Estimated by a model fitted to DFT

ML-estimated r²SCAN+rVV10 predicts that L21 Co2MnSn(100) on a cubic TmMg(100) substrate has an ideal work of separation (W_sep) of 3.79 J/m^2.

ML-estimated r²SCAN+rVV10 gives cubic PbTe(100) on a trigonal GeO2(01-11) substrate an ideal work of separation (W_sep) of 1.09 J/m^2.

ML-estimated r²SCAN+rVV10 gives cubic LaNi2(110) on an α-Al(111) substrate an ideal work of separation (W_sep) of 2.71 J/m^2.

ML-estimated r²SCAN+rVV10 gives cubic YZn(111) on a 413 MAX phase AlTi4N3(0001) substrate an ideal work of separation (W_sep) of 3.42 J/m^2.

ML-estimated r²SCAN+rVV10 gives cubic V3Si(110) on an orthorhombic CaAg(001) substrate an ideal work of separation (W_sep) of 2.29 J/m^2.

ML-estimated r²SCAN+rVV10 predicts that Fm-3m TaN(100) on P63/mmc Tm(10-11) has an ideal work of separation (W_sep) of 3.04 J/m^2.

ML-estimated r²SCAN+rVV10 gives tetragonal HgCdTe2(100) [zincblende (110)] on an anti-Ruddlesden-Popper Ca4P2O(001) substrate an ideal work of separation (W_sep) of 0.71 J/m^2.

ML-estimated r²SCAN+rVV10 gives hexagonal Mg(0001) on a β′-TaRu(101) substrate an ideal work of separation (W_sep) of 2.63 J/m^2.

ML-estimated r²SCAN+rVV10 gives Cmcm ZrSi(010) on Pnna GeAsSe(001) (remark: this method failed a lab check: work of separation) an ideal work of separation (W_sep) of 0.77 J/m^2.

ML-estimated r²SCAN+rVV10 gives cubic TlBr(100) on a tetragonal TmOI(001) substrate an ideal work of separation (W_sep) of 0.23 J/m^2.

ML-estimated r²SCAN+rVV10 predicts that I4/mcm Mo2B(101) on R-3m Ba3As2O8(01-15) (remark: this method failed a lab check: work of separation) has an ideal work of separation (W_sep) of 1.43 J/m^2.

ML-estimated r²SCAN+rVV10 predicts that orthorhombic Ca2SnO4(010) on a tetragonal Bi2O2Se(101) substrate has an ideal work of separation (W_sep) of 0.86 J/m^2.

ML-estimated r²SCAN+rVV10 predicts that cubic SrTiO3(100) on a cubic ScF3(110) substrate has an ideal work of separation (W_sep) of 1.05 J/m^2.

ML-estimated r²SCAN+rVV10 gives cubic PbTiO3(110) on a spinel Co3O4(110) substrate an ideal work of separation (W_sep) of 2.5 J/m^2.

ML-estimated r²SCAN+rVV10 predicts that La(111) on S-ended Ti2SC(0001) (211 MAX structure) (remark: this method has passed no lab check, and failed one on pairs that react) has a separation work of 2.85 J/m^2.

ML-estimated r²SCAN+rVV10 gives rhombohedral As(0001) on a cubic LaPt2(111) substrate an ideal work of separation (W_sep) of 1.68 J/m^2.